Surrogate-model predictions for possibly hypothetical materials (not simulated directly).

Calculations on trigonal Mg$_{2}$CuO$_{3}$ in P-3m1 with ML-r²SCAN yield an electron effective mass of 3.0 m_e.
With ML-HSEsol, we obtain for tetragonal CsBaCaH$_{3}$Se in P4/nmm an estimated band gap of 3.37 eV.
With ML-r²SCAN+rVV10, we obtain for ZrO$_{2}$-Al$_{2}$O$_{3}$-La$_{2}$O$_{3}$-Y$_{2}$O$_{3}$ glass (28.3 mol% Al$_{2}$O$_{3}$, 6.2 mol% La$_{2}$O$_{3}$ and 3.4 mol% Y$_{2}$O$_{3}$, balance ZrO$_{2}$) (remark: a learned potential made the glass) a formation energy of -3.53 eV/atom.
With ML-HSE, we obtain for tetragonal Ca$_{5}$Mg$_{4}$V$_{6}$O$_{24}$ in I4$_{1}$22 an electronic permittivity of 3.42.
Calculations on hexagonal CaClF$_{3}$ in P-6m2 with ML-PBE0 yield an estimated band gap of 5.27 eV.
Calculations on NbAl in contact with a-ZrO$_{2}$ with ML-r²SCAN (remark: a learned potential made the glass; this method failed a lab check) yield an effective work function of 3.81 eV.
With ML-r²SCAN, we obtain for the (102) surface plane of tetragonal BeCdTe$_{2}$As$_{4}$ in I-4 a surface energy of 0.38 J/m2.
With ML-HSE, we obtain for monoclinic RbCr$_{2}$F$_{7}$ in P2/m an electronic permittivity of 2.32.
With ML-r²SCAN+rVV10 with HSE06 band edges, we obtain for tetragonal CuBS$_{2}$(101) with a cubic MgAl$_{2}$O$_{4}$(100) overlayer a valence offset (film less substrate) of -3.37 eV.
Calculations on AlAs$_{1-x}$Sb$_{x}$ (x = 0.375)/In$_{0.25}$Ga$_{0.75}$As$_{0.5625}$Sb$_{0.4375}$, strained to GaAs (001) with ML-HSE06 with spin–orbit coupling (remark: this method failed a lab check) yield a hole barrier from the first layer into the second of -0.59 eV.
Calculations on NaPtO3 in Pmm2 with ML-r²SCAN yield a shear modulus of 51 GPa.
Calculations on the (100) surface plane of orthorhombic RbSbS in Pnma with ML-r²SCAN yield an ionization potential of 3.85 eV.
Calculations on a Gd atom occupying a Zr lattice site (Gd$_{\mathrm{Zr}}$) in monoclinic Zr$_{2}$TiO$_{6}$ in C2/c with ML-HSE (remark: further charges may be stable; 4f levels left out) yield a transition level above valence band (+1/0) of 0.58 eV.
Calculations on the (101) surface plane of orthorhombic BaZn$_{5}$Ga$_{7}$ in Imm2 with ML-r²SCAN yield a work function of 3.72 eV.
Calculations on a vacant Se site (Va$_{\mathrm{Se}}$) in rhombohedral Rh$_{2}$Ge$_{3}$Se$_{3}$ in R-3 (in the growth regime where the defect forms most readily) with ML-r²SCAN with HSE06 band edges (remark: further charges may be stable) yield a formation energy with Fermi level in mid gap of 2.49 eV.
With ML-HSE, we obtain for trigonal AgHf$_{3}$S$_{6}$ in P-31m an estimated band gap of 0.00 eV.
With ML-r²SCAN, we obtain for tetragonal PbPd$_{2}$O$_{4}$ in I4$_{1}$/a a mean linear thermal expansion at 300 K of 8.3 ppm/K.
With ML-r²SCAN, we obtain for orthorhombic Cd$_{3}$Ga$_{2}$As$_{2}$Se$_{2}$S in Imm2 an estimated band gap of 0.75 eV.
Calculations on β-Al$_{0.25}$In$_{0.5}$Ga$_{1.25}$O$_{3}$/β-(Al$_{x}$Ga$_{1-x}$)$_{2}$O$_{3}$ (x = 0.375), strained to β-Al$_{0.5}$Ga$_{1.5}$O$_{3}$ (−201) with an ML model of a dielectric-dependent hybrid with spin–orbit coupling (remark: this method failed a lab check) yield a hole barrier from the first layer into the second of 0.53 eV.
Calculations on monoclinic Ag$_{8}$BiFe$_{7}$O$_{16}$ in C2/m with ML-r²SCANh yield a formation energy of -1.11 eV/atom.
Calculations on a film of Ag(111) on Mg$_{2}$SiO$_{4}$(100) (olivine type) with ML-r²SCAN+rVV10 with HSE06 band edges yield an electron barrier of 3.73 eV.
Calculations on ScTbO3 in P21/m with ML-r²SCAN+U and HSE06 yield a static dielectric constant of 12.6.
With ML-r²SCAN+rVV10, we obtain for the cubic CoSi$_{2}$(110)/cubic HfN(100) interface, fit 2 (remark: this method failed a lab check) a work of separation of 2.78 J/m².
With ML-HSE, we obtain for monoclinic NaMoGeO$_{5}$ in C2/c an estimated band gap of 1.26 eV.
With ML-r²SCAN, we obtain for hexagonal RbNaY$_{2}$O$_{4}$ in P-6m2 a bulk modulus of 87 GPa.
With ML-r²SCAN, we obtain for hexagonal Ni$_{2}$InRhO$_{5}$ in P6$_{3}$/mmc a formation energy of -1.24 eV/atom.
With ML-HSE06 on a learned potential's paths, we obtain for migration of the Cl interstitial in hexagonal Sr$_{5}$(AsO$_{4}$)$_{3}$Cl in P6$_{3}$/m (ion charge: -1, path: the easiest) a migration barrier of 0.23 eV.
With ML-r²SCAN, we obtain for the Al(La) alloy at 550 K a free energy of segregation to grain boundaries of -1.81 eV.
With ML-r²SCAN, we obtain for amorphous Fe84Si13Ta3 (remark: a learned potential made the glass; the modulus is about 15% above a fully relaxed glass's) a Young's modulus of 154 GPa.
With ML-r²SCAN+rVV10 with HSE06 band edges, we obtain for a S self-interstitial (S$_{\mathrm{i}}$) in monoclinic K$_{2}$MnZr$_{2}$S$_{6}$ in C2/m (remark: further charges may be stable) a transition level above valence band (+1/0) of 0.50 eV.
With ML-r²SCAN, we obtain for triclinic Sn$_{4}$Ga$_{4}$O$_{11}$ in P1 an electronic permittivity by r2SCAN of 4.54.
With ML-r²SCAN with HSE06 band edges, we obtain for Pb on Bi's site in SrBiO2Br in Cmcm (in the growth that favours it most) (remark: further charges may be stable) a formation energy with Fermi level in mid gap of -0.19 eV.